Machine-learning estimates, not calculations

With surrogate r2SCAN+rVV10, we obtain for the tetragonal TiAlN2 (110) [rock salt (100)]/trigonal ZrTe2 (0001) interface an interfacial work of separation of 0.8 J/m^2. With surrogate r2SCAN+rVV10, we obtain for the cubic PdAs2 (100)/hexagonal Ti2AlN (0001) interface an interfacial work of separation of 3.9 J/m^2.